These calculated values have been blurred a little, so none is exact.

The table lists the approximate r2SCAN+rVV10 with HSE06 band edges valence offset (film less substrate) for hexagonal BN (0001) on tetragonal GeO₂ (110) as about 2.8 eV.
Note on R3m Ga3PO7(11-20) on R-3m CuInO2(01-12): valence offset (film less substrate) with approximate r2SCAN+rVV10 with HSE06 band edges is about -2.8 eV.
This section concerns tetragonal CdZnTe₂ (100) [zincblende (110)] on cubic ScAuSn (110), whose valence offset (film less substrate) in approximate r2SCAN+rVV10 with HSE06 band edges is about -1.23 eV.
The valence offset (film less substrate) for Pmn21 Cu3AsS4(010) on P21/m V2O5(001), according to approximate r2SCAN+rVV10 with HSE06 band edges, is 1.91 eV.
Checked the approximate r2SCAN+rVV10 with HSE06 band edges valence offset (film less substrate) for InSe (0001) (P6̄m2) on cubic Ge (111) and got about -0.54 eV.
Density functional theory with approximate r2SCAN+rVV10 with HSE06 band edges puts the valence offset (film less substrate) for F-43m AlAs(110) on F-43m GaN(110) at about 0.84 eV.
Checked the approximate r2SCAN+rVV10 with HSE06 band edges valence offset (film less substrate) for rock-salt MgO (100) on CaFe2O4-type SrY₂O₄ (100) and got about -0.88 eV.
System: cubic BP (110) on cubic PbS (100); functional: approximate r2SCAN+rVV10 with HSE06 band edges; valence offset (film less substrate): about -0.90 eV.
For a system consisting of cubic BaS (100) on rock-salt LiF (100), the approximate r2SCAN+rVV10 with HSE06 band edges valence offset (film less substrate) is 4.43 eV.
Modelling P21/c As2S3(010) on P-6c2 BaTiSi3O9(0001) with approximate r2SCAN+rVV10 with HSE06 band edges, one finds that the valence offset (film less substrate) is about 1.92 eV.
With exchange and correlation described by approximate r2SCAN+rVV10 with HSE06 band edges, the valence offset (film less substrate) for Fddd RuAl2(001) on Fm-3m ZrO2(111) is 4.37 eV.
Our approximate r2SCAN+rVV10 with HSE06 band edges estimate of the valence offset (film less substrate) for fluorite CaF₂ (111) on trigonal BaMg₂As₂ (0001) is -5.42 eV.
Modelling Ia-3 In2O3(100) on Pm-3m RbCaF3(100) with approximate r2SCAN+rVV10 with HSE06 band edges, one finds that the valence offset (film less substrate) is about 2.47 eV.
Next is trigonal SrMg₂As₂ (0001) on trigonal Ge₂Sb₂Te₅ (0001), where approximate r2SCAN+rVV10 with HSE06 band edges puts the valence offset (film less substrate) at 0.49 eV.
